# Approximate values from a learned model

We ran ML-r2SCAN+U on V2Se2(AsSe4) (P212121) and found that its VB1–VB2 splitting in the spin channel of the VBM is 0.010 eV.
We ran ML-r2SCAN+U on Rb2MnCr6Cl18 (R-3, #148) and found that its mean phonon frequency is 183 cm⁻¹.
We ran ML-r2SCAN on NiCu5Se8 (F-43m) and found that its real part of the dielectric constant at a wavelength of 633 nm is -6.4.
We ran ML-r2SCAN on C15H13NO (Cc, #9) and found that its C12 is 9 GPa.
We ran ML-r2SCAN+rVV10 shifted to the HSE06 gap on ZnGeSe3 (C222, #21) and found that its photovoltaic efficiency limit of a 0.5 μm film from direct optical transitions is 18.8 %.
When RbAg3S2 (C2/m) is calculated with ML-r2SCAN with spin–orbit coupling, the r2SCAN gap with SOC is 0.63 eV.
When ScTaRuRh (F-43m, #216) is calculated with ML-r2SCAN, the E_coh is 6.62 eV per atom.
We ran ML-r2SCAN on Pa3Ta2O2 (P3) and found that its real part of the dielectric constant at a wavelength of 633 nm is -0.2.
We ran ML-r2SCAN on Rb3BeF5 (I4/mcm, #140) and found that its birefringence Δn is 0.004.
We ran ML-r2SCAN on CaIn2Ga3 (P4/mmm, #123) and found that its ρλ product along the least favorable axis is 15.1 ×10⁻¹⁶ Ω m².
We ran ML-r2SCAN on Ca2LaTaO6 (R3) and found that its binding energy E_pol of a hole polaron is 397 meV.
We ran ML-HSE06 on DyClF2 (P2_1/m, #11) and found that its index of refraction (n) is 1.72.
We ran ML-r2SCAN on Mn3CrCu16Pd4 (P2/m, #10) and found that its spin polarisation of the current is 29 %.
We ran ML-r2SCAN+rVV10 on Y2ScTe2S2 (I4/mmm, #139) and found that its absorptive part of the interband relative permittivity at 0.5 eV is 7.9.
When MnNi6Ge (P4/mmm, #123) is calculated with ML-r2SCAN, the C13 is 162 GPa.
When Ca2BiTlO6 (P2_1/c, #14) (temperature: 300 K) is calculated with ML-r2SCAN, the Λ_median of heat-carrying phonons is 12.9 nm.
When AlW7 (R-3m, #166) is calculated with ML-r2SCAN, the maximum plasma frequency is 4.83 eV.
When Rb3Pa2UAs6 (C2/m, #12) is calculated with ML-r2SCAN+rVV10, the crystal density is 6.32 g/cm³.
When Mn3Cr3Nb2O16 (P1, #1) is calculated with ML-r2SCAN+U, the VB1–VB2 splitting in the spin channel of the VBM is 0.120 eV.
We ran ML-r2SCAN shifted to the HSE06 gap on BaZnOTe (P63mc) and found that its n⊥c (λ = 589 nm) is 2.60.
We ran ML-r2SCAN on Hf7Mg2Co2Pd6 (P-3m1) and found that its C11 is 213 GPa.
We ran ML-r2SCAN on CaTh2Si6 (P6/mmm, #191) and found that its absorptive part of the interband relative permittivity at 1.25 eV is 35.4.
When CdLa4S7 (Cm) is calculated with ML-r2SCAN, the estimated minimum direct band gap is 1.59 eV.
We ran ML-r2SCAN and HSE06 on Ag5BF8 (I-4, #82) and found that its maximum thickness-shear electromechanical coupling coefficient k² is 12.4 %.
When N(S) in Rb2Ag4S3 (C2/m, #12) is calculated with ML-r2SCAN with HSE06 band edges (remark: further charges may be stable), the (0/-) defect level below the bottom of the conduction band is 0.29 eV.
We ran ML-r2SCAN on ordered Rb4.5Na1.5GdF12 (I4/mmm, #139) and found that its hole effective mass along [001] is 13.7 m_0.
We ran ML-r2SCAN on CaBi2O6 (Pmc2_1, #26) and found that its crystal density is 7.33 g/cm³.
We ran ML-r2SCAN+rVV10 on Y8Tm4Mg3C6S6Cl6 (P-1) and found that its crystal density is 4.78 g/cm³.
We ran ML-r2SCAN on Li2Co7Al2B8 (Imm2, #44) and found that its DOS at the Fermi level is 0.283 per eV per atom.
When cubic NiAl (110)/tetragonal W2B (001) is calculated with ML-r2SCAN+rVV10, the contact potential Vc is -0.30 eV.
When Ru3Sn (Cmcm) is calculated with ML-r2SCAN, the Debye temperature is 388 K.
We ran ML-r2SCAN on Cs6Ca3Bi2As4O18 (R-3m) and found that its energy difference between the first and second conduction bands is 0.25 eV.